Estimated by a model fitted to DFT

formula  functional  remark  work of interfacial separation [J/m^2]
TiB(210) deposited on TaN(11-20) [P-62m]  surrogate r2SCAN+rVV10  -  3.4
Cs2S(001) deposited on orthorhombic CaSnO3(010)  surrogate r2SCAN+rVV10  -  0.7
ZrGe(010) deposited on Tm2O2S(01-11)  surrogate r2SCAN+rVV10  this method failed a lab check: work of separation  1.5
NaCl(110) deposited on Cu3VS4(110)  surrogate r2SCAN+rVV10  -  0.7
MgTe(10-10) deposited on Sr3SiO(010)  surrogate r2SCAN+rVV10  -  1.2
HoRh(110) deposited on ZnSb2O6(101)  surrogate r2SCAN+rVV10  this method failed a lab check: work of separation  3.7
SmSI(0001) deposited on Pd3P2S8(0001)  surrogate r2SCAN+rVV10  -  0.1
BaF2(110) deposited on rhombohedral LaAlO3(11-20)  surrogate r2SCAN+rVV10  -  0.9
Mo2C(010) deposited on AgGaSe2(101)  surrogate r2SCAN+rVV10  this method failed a lab check: work of separation  2.2
BaPbO3(110) deposited on CuAlTe2(103)  surrogate r2SCAN+rVV10  -  1.4
RuO2(100) deposited on Bi4Si3O12(110)  surrogate r2SCAN+rVV10  this method failed a lab check: work of separation  1.2
Dy(0001) deposited on V3Sn(111)  surrogate r2SCAN+rVV10  -  3.3